Estimated by a model fitted to DFT

monoclinic HfO2 [P21/c], Ba on Hf's site next to interstitial Fe by estimated HSE06 => association energy (positive if bound) for (Ba_Hf–Fe_i)^+4 from Ba_Hf^0 + Fe_i^+4 0.33 eV
wurtzite aluminium nitride [#186], C-Fe pair (C_i–Fe_Al) by ML-estimated HSE06 => association energy (positive if bound) for (Fe_Al–C_i)^+3 from Fe_Al^+1 + C_i^+2 0.71 eV
cubic aluminium arsenide, O-N pair (O_As–N_As) by ML-HSE06 => association energy (positive if bound) for (N_As–O_As)^+1 from N_As^0 + O_As^+1 0.19 eV
anatase titanium(IV) oxide [#141], Co-Y pair (Co_i–Y_Ti) by ML-predicted HSE06 => association energy (positive if bound) for (Y_Ti–Co_i)^+2 from Y_Ti^-1 + Co_i^+3 0.35 eV
alpha-quartz silicon(IV) oxide [#154], K-K pair (K_i–K_i) by ML-HSE06 => association energy (positive if bound) for Fermi energy at the valence band edge -0.95 eV
diamond cubic Si [Fd-3m], Sr on Si's site next to interstitial C by estimated HSE06 => association energy (positive if bound) for neutral pair from neutral constituents 1.72 eV
tetragonal tin(II) oxide, Fe-Y pair (Fe_i–Y_Sn) by ML-estimated HSE06 => association energy (positive if bound) for Fermi energy at the conduction band edge 0.16 eV
zinc-blende GeSi [#216], Sb-B pair (Sb_Ge–B_Ge), ordered alloy structure by ML-predicted HSE06 => association energy (positive if bound) for Fermi energy at the valence band edge 0.32 eV
zincite (zinc monoxide), Zn-Lu pair (Zn_i–Lu_Zn) by ML-HSE06 => association energy (positive if bound) for (Lu_Zn–Zn_i)^+3 from Lu_Zn^+1 + Zn_i^+2 -0.91 eV
hexagonal gallium mononitride, H-Ga pair (H_i–Ga_i) by ML-estimated HSE06 => association energy (positive if bound) for (Ga_i–H_i)^0 from Ga_i^+1 + H_i^-1 1.77 eV
α-aluminum(III) oxide [#167], N-Li pair (N_O–Li_Al) by ML-predicted HSE06 => association energy (positive if bound) for (Li_Al–N_O)^0 from Li_Al^-1 + N_O^+1 2.34 eV
monoclinic gallium sesquioxide, defect pair of interstitial vanadium and a Si-for-Ga substitution by ML-estimated HSE06 => association energy (positive if bound) for (Si_Ga–vanadium_i)^+2 from Si_Ga^+1 + vanadium_i^+1 -0.38 eV
4H-carborundum, defect pair of a vanadium-for-Si substitution and a Te-for-C substitution by ML-HSE06 => association energy (positive if bound) for Fermi energy at the valence band edge 0.25 eV
bixbyite scandium sesquioxide, Li-Ta pair (Li_i–Ta_Sc) by ML-estimated HSE06 => association energy (positive if bound) for (Ta_Sc–Li_i)^0 from Ta_Sc^-1 + Li_i^+1 0.68 eV
zinc-blende gallium monoarsenide [#216], Zr-B pair (Zr_Ga–B_Ga) by surrogate HSE06 => association energy (positive if bound) for neutral pair from neutral constituents 0.03 eV
c-diindium trioxide, Si-As pair (Si_In–As_In) by estimated HSE06 => association energy (positive if bound) for (As_In–Si_In)^+3 from As_In^+2 + Si_In^+1 0.19 eV
indium gallium zinc oxide [#10], K-S pair (K_i–S_O), ordered alloy structure by surrogate HSE06 => association energy (positive if bound) for neutral pair from neutral constituents 0.12 eV
zinc-blende ZnS, Sn-Ag pair (Sn_Zn–Ag_Zn) by ML-estimated HSE06 => association energy (positive if bound) for (Ag_Zn–Sn_Zn)^+1 from Ag_Zn^-1 + Sn_Zn^+2 0.93 eV
cubic diamond (carbon), Ni-Si pair (Ni_i–Si_C) by estimated HSE06 => association energy (positive if bound) for (Si_C–Ni_i)^+1 from Si_C^0 + Ni_i^+1 0.16 eV
monoclinic zirconium(IV) oxide [#14], O-Ga pair (O_i–Ga_Zr) by ML-HSE06 => association energy (positive if bound) for (Ga_Zr–O_i)^+2 from Ga_Zr^0 + O_i^+2 1.11 eV
cubic Y2O3 [Ia-3], Nb on Y's site next to Zn on Y's site by ML-predicted HSE06 => association energy (positive if bound) for (Nb_Y–Zn_Y)^0 from Nb_Y^+1 + Zn_Y^-1 0.6 eV
2H-WS2 [P63/mmc], Ca on W's site next to Cl on S's site by ML-estimated HSE06 => association energy (positive if bound) for (Ca_W–Cl_S)^-1 from Ca_W^-2 + Cl_S^+1 1.64 eV
molybdenite (moly disulfide) [#194], vacancy-Nb pair (V_S–Nb_Mo) by ML-estimated HSE06 => association energy (positive if bound) for neutral pair from neutral constituents 0.06 eV
hexagonal lanthanum sesquioxide, Si-P pair (Si_La–P_La) by ML-HSE06 => association energy (positive if bound) for (P_La–Si_La)^-3 from P_La^-2 + Si_La^-1 1.01 eV
wurtzite beryllium monoxide, Mg-F pair (Mg_Be–F_O) by surrogate HSE06 => association energy (positive if bound) for Fermi energy at the conduction band edge 0.52 eV
zinc-blende gallium monophosphide [#216], C-Mg pair (C_i–Mg_Ga) by surrogate HSE06 => association energy (positive if bound) for Fermi energy at the conduction band edge -0.48 eV
hafnon (hafnium(IV) silicate), N-S pair (N_i–S_O) by ML-estimated HSE06 => association energy (positive if bound) for (S_O–N_i)^-2 from S_O^0 + N_i^-2 0.29 eV
tetragonal strontium titanium trioxide [#140], O-Sn pair (O_i–Sn_Sr) by ML-predicted HSE06 => association energy (positive if bound) for (Sn_Sr–O_i)^0 from Sn_Sr^+2 + O_i^-2 0.7 eV
zinc-blende indium monophosphide [#216], K-Ca pair (K_i–Ca_In) by ML-HSE06 => association energy (positive if bound) for Fermi energy at mid-gap 0.44 eV
BN [F-43m], In on B's site next to Sr on B's site by ML-predicted HSE06 => association energy (positive if bound) for neutral pair from neutral constituents 0.5 eV
rutile germanium(IV) oxide, Co-I pair (Co_i–I_O) by ML-estimated HSE06 => association energy (positive if bound) for (I_O–Co_i)^+3 from I_O^+1 + Co_i^+2 -0.77 eV
2H-tungsten(IV) selenide, Na-Ta pair (Na_i–Ta_W) by estimated HSE06 => association energy (positive if bound) for Fermi energy at the conduction band edge 0.39 eV